compound & symmetry & method & remark & result \\
\hline
orthorhombic K₂Ag₂SnTe₄ & Fmm2 & ML-r²SCAN+rVV10 & - & hole eff. mass 0.6 m_e \\
TaAl₃/α-Ga₂O₃(112̄0) contact & - & ML-r²SCAN with HSE06 band edges & this method failed a lab check & Schottky barrier Φn 0.0 eV \\